Machine-learning estimates, not calculations

{"formula": "β-Ga2O3", "sg": "C2/m", "case": "Ca on Ga's site next to I on O's site", "xc": "surrogate DFT-HSE06", "pair binding energy (positive if bound) for (Ca_{Ga}-I_{O}) (q = +1) formed from Ca_{Ga} (q = 0) + I_{O} (q = +1) [eV]": 0.93}